- K2O(111) (Fm-3m)/Bi4O7(010) (P-1) interface: ML-r2SCAN+rVV10 with HSE06 band edges band offset CBM(K2O) − CBM(Bi4O7) 1.70 eV